Estimates, from a fitted model

# ML-estimated lattice constant a [ångströms]; ML-estimated Young's modulus [GPa]; ML-estimated formation enthalpy per atom [eV/atom]
NdNi3B (Pm-3m), 4.13 150 -0.44
SiNdCu10 (P6/mmm, #191), 7.6 140 -0.16
K3AgP2O6F2 (P-3m1, #164), 6.12 38 -2.44
Sm0.1Y0.9S (Fm-3m, #225), 6.26 120 -2.29
La0.93Dy0.07H3 (Fm-3m, #225), 6.5 100 -0.61
Dy(AlZn)2 (I4/mmm), 4.08 130 -0.46
Cu0.87Pt0.13O (P42/mmc), 5.06 100 -0.76
Eu3Al7Ag2 (R-3m), 5.67 100 -0.41
Rb4P0.9As2.1Pd3S12 (Pm-3n, #223), 9.4 21 -0.72
BaMg3ZrN4 (I41/a), 7.6 160 -1.18
Ge6Ho4Ir7 (Im-3m, #229), 8.4 240 -0.93
Na2.95Li0.05SmMn3As3O15 (P63/m), 10.3 90 -2.13
Fe0.57Co0.43Sb2O4 (P4_2/mbc, #135), 8.7 58 -1.45
Cs2NaPrBr6 (P4/nbm, #125), 11.0 21 -2.16
Ca2Mg3Al (P63/mmc), 7.9 55 -0.19
NaCHCu (R3m, #160), 3.90 52 0.01
Tm2Zn2Sb2O3 (I4/mmm), 3.85 80 -2.04
Tl2.6Cu2.4Ba2Ca3O11 (P4/mmm), 3.82 120 -1.91
Lu2N3 (I-43d, #220), 7.6 240 -1.47
BaCo0.6Ni0.4S2 (P4/nmm, #129), 5.56 66 -1.43
Ni3Mo3N (Fd-3m), 10.1 330 -0.22
Fe3PtC (Pm-3m, #221), 3.74 200 -0.06
PrGeB2Ni2 (I4/mmm, #139), 3.91 180 -0.57
Cs3Bi1.28Sb0.72Br9 (P-3m1, #164), 8.9 18 -1.33